Compound & Method & Remark & ΔV$_T$ [V] \\
\hline
amorphous SiO2/HfO2 with an oxide layer of Pm & ML-r²SCAN & a learned potential made the glass; this method failed a lab check; the HfO2 is largely crystalline & -0.55 \\
stack with a mixed oxide of aluminum (50%) and magnesium (50%) between amorphous SiO$_2$ and amorphous HfO$_2$ & ML-r²SCAN & a learned potential made the glass; this method failed a lab check; the HfO2 is largely crystalline & -0.13 \\
stack with a mixed oxide of strontium (75%) and europium (25%) between amorphous SiO$_2$ and amorphous HfO$_2$ & ML-r²SCAN & a learned potential made the glass; this method failed a lab check; the HfO2 is largely crystalline & -1.01 \\
stack with a mixed oxide of lithium (50%) and gallium (50%) between amorphous SiO$_2$ and amorphous HfO$_2$ & ML-r²SCAN & a learned potential made the glass; this method failed a lab check; the HfO2 is largely crystalline & -0.52 \\
stack with a mixed oxide of tungsten (75%) and tantalum (25%) between amorphous SiO$_2$ and amorphous HfO$_2$ & ML-r²SCAN & a learned potential made the glass; this method failed a lab check; the HfO2 is largely crystalline & -0.22 \\
stack with a mixed oxide of lead (50%) and zirconium (50%) between amorphous SiO$_2$ and amorphous HfO$_2$ & ML-r²SCAN & a learned potential made the glass; this method failed a lab check; the HfO2 is largely crystalline & -0.53 \\
stack with a mixed oxide of gallium (50%) and uranium (50%) between amorphous SiO$_2$ and amorphous HfO$_2$ & ML-r²SCAN & a learned potential made the glass; this method failed a lab check; the HfO2 is largely crystalline & -0.03 \\
stack with a mixed oxide of aluminum (50%) and technetium (50%) between amorphous SiO$_2$ and amorphous HfO$_2$ & ML-r²SCAN & a learned potential made the glass; this method failed a lab check; the HfO2 is largely crystalline & -0.04 \\
stack with a mixed oxide of lanthanum (50%) and lutetium (50%) between amorphous SiO$_2$ and amorphous HfO$_2$ & ML-r²SCAN & a learned potential made the glass; this method failed a lab check; the HfO2 is largely crystalline & -0.45 \\
stack with a mixed oxide of holmium (50%) and scandium (50%) between amorphous SiO$_2$ and amorphous HfO$_2$ & ML-r²SCAN & a learned potential made the glass; this method failed a lab check; the HfO2 is largely crystalline & -0.25 \\
amorphous SiO2/HfO2 with an oxide layer of 50% Nb and 50% P & ML-r²SCAN & a learned potential made the glass; this method failed a lab check; the HfO2 is largely crystalline & -0.38 \\
stack with a mixed oxide of phosphorus (75%) and molybdenum (25%) between amorphous SiO$_2$ and amorphous HfO$_2$ & ML-r²SCAN & a learned potential made the glass; this method failed a lab check; the HfO2 is largely crystalline & -0.46 \\